Machine-learning estimates, not calculations

When a La dopant on a Ga site next to a F dopant on an As site in zinc-blende gallium(III) arsenide [F-43m] is calculated with ML-predicted hybrid DFT (HSE06), the pair binding energy (positive if bound) for (F(As)-La(Ga))^-2 formed from F(As)^-2 + La(Ga)^0 is 1.4 eV.
We ran estimated hybrid DFT (HSE06) on Ta on Ga's site next to interstitial H in wurtzite GaN [P63mc] and found that its pair binding energy (positive if bound) for (Ta(Ga)-H(i))^0 formed from Ta(Ga)^+1 + H(i)^-1 is 1.42 eV.
We ran ML-predicted hybrid DFT (HSE06) on Fe on Hf's site next to Mg on Hf's site in HfO2 [Pca21] and found that its pair binding energy (positive if bound) for (Fe(Hf)-Mg(Hf))^0 formed from Fe(Hf)^0 + Mg(Hf)^0 is 0.8 eV.
We ran surrogate hybrid DFT (HSE06) on the N interstitial next to a N dopant on an O site in wurtzite zinc(II) oxide [P63mc] and found that its pair binding energy (positive if bound) for neutral defects is 1.48 eV.
When the N interstitial next to a Re dopant on a Si site in α-quartz silicon dioxide is calculated with surrogate hybrid DFT (HSE06), the pair binding energy (positive if bound) for (Re(Si)-N(i))^-2 formed from Re(Si)^-1 + N(i)^-1 is 0.08 eV.
We ran surrogate hybrid DFT (HSE06) on the vanadium interstitial next to the F interstitial in diamond cubic elemental silicon [Fd-3m] and found that its pair binding energy (positive if bound) for EF = Ev + Eg/2 is 0.94 eV.
We ran ML-predicted hybrid DFT (HSE06) on interstitial Be next to interstitial Ni in diamond-cubic Ge [Fd-3m] and found that its pair binding energy (positive if bound) for neutral defects is 0.43 eV.
When the Ni interstitial next to a Mo monovacancy in 2H-molybdenum(IV) sulfide is calculated with ML-estimated hybrid DFT (HSE06), the pair binding energy (positive if bound) for neutral defects is 2.18 eV.
When the N interstitial next to an Ag dopant on a Si site in 4H-carborundum is calculated with ML-hybrid DFT (HSE06), the pair binding energy (positive if bound) for (Ag(Si)-N(i))^0 formed from Ag(Si)^0 + N(i)^0 is 1.86 eV.
When Al on Zr's site next to Ni on Zr's site in monoclinic ZrO2 [P21/c] is calculated with ML-estimated hybrid DFT (HSE06), the pair binding energy (positive if bound) for (Al(Zr)-Ni(Zr))^-3 formed from Al(Zr)^-1 + Ni(Zr)^-2 is -0.02 eV.
We ran ML-estimated hybrid DFT (HSE06) on a Ga dopant on a Ti site next to a C dopant on an O site in tetragonal strontium titanium oxide and found that its pair binding energy (positive if bound) for (C(O)-Ga(Ti))^-3 formed from C(O)^-2 + Ga(Ti)^-1 is 0.02 eV.
When a Si dopant on a B site next to a Cd dopant on a B site in h-boron nitride is calculated with estimated hybrid DFT (HSE06), the pair binding energy (positive if bound) for neutral defects is 3.14 eV.
We ran ML-estimated hybrid DFT (HSE06) on a Ge dopant on a Be site next to a F dopant on an O site in α-beryllia and found that its pair binding energy (positive if bound) for (F(O)-Ge(Be))^+1 formed from F(O)^+1 + Ge(Be)^0 is 1.04 eV.
We ran ML-estimated hybrid DFT (HSE06) on La on Al's site next to Te on O's site in theta-Al2O3 [C2/m] and found that its pair binding energy (positive if bound) for (La(Al)-Te(O))^+4 formed from La(Al)^+1 + Te(O)^+3 is 1.36 eV.
We ran estimated hybrid DFT (HSE06) on the Na interstitial next to a Be dopant on a Ge site in argutite (germanium oxide) and found that its pair binding energy (positive if bound) for p-type limit, EF = Ev is 0.45 eV.
We ran surrogate hybrid DFT (HSE06) on a Sn dopant on a Zn site next to a Sn dopant on an In site in indium gallium zinc oxide [P2/m] (chemically ordered alloy) and found that its pair binding energy (positive if bound) for (Sn(In)-Sn(Zn))^+3 formed from Sn(In)^+1 + Sn(Zn)^+2 is -0.59 eV.
When a B dopant on a Ge site next to an Al dopant on a Ge site in zinc-blende SiGe [F-43m] (chemically ordered alloy) is calculated with ML-predicted hybrid DFT (HSE06), the pair binding energy (positive if bound) for (Al(Ge)-B(Ge))^-2 formed from Al(Ge)^-1 + B(Ge)^-1 is -0.27 eV.
We ran ML-predicted hybrid DFT (HSE06) on a Ta dopant on a Sn site next to a Ni dopant on a Sn site in tetragonal rutile stannic oxide and found that its pair binding energy (positive if bound) for (Ni(Sn)-Ta(Sn))^0 formed from Ni(Sn)^-1 + Ta(Sn)^+1 is 0.71 eV.
When the Cr interstitial next to an Y dopant on an Al site in wurtzite aluminium nitride [P63mc] is calculated with estimated hybrid DFT (HSE06), the pair binding energy (positive if bound) for (Y(Al)-Cr(i))^+3 formed from Y(Al)^0 + Cr(i)^+3 is 0.31 eV.
When a Mn dopant on a Si site next to an I dopant on a N site in sinoite (disilicon dinitride oxide) is calculated with surrogate hybrid DFT (HSE06), the pair binding energy (positive if bound) for (I(N)-Mn(Si))^-1 formed from I(N)^0 + Mn(Si)^-1 is 2 eV.
We ran ML-estimated hybrid DFT (HSE06) on a La monovacancy next to a Mo dopant on a La site in rhombohedral perovskite lanthanum aluminum oxide and found that its pair binding energy (positive if bound) for neutral defects is 7.48 eV.
When interstitial Ga next to interstitial Ni in β-Ga2O3 [C2/m] is calculated with ML-estimated hybrid DFT (HSE06), the pair binding energy (positive if bound) for EF = Ev + Eg/2 is -1.31 eV.
When an In dopant on a Sn site next to a Cu dopant on a Sn site in α-stannous oxide is calculated with ML-estimated hybrid DFT (HSE06), the pair binding energy (positive if bound) for (Cu(Sn)-In(Sn))^-2 formed from Cu(Sn)^-1 + In(Sn)^-1 is -0.16 eV.
We ran ML-hybrid DFT (HSE06) on the C interstitial next to a Ti dopant on a Mg site in rock-salt magnesia and found that its pair binding energy (positive if bound) for p-type limit, EF = Ev is -4.6 eV.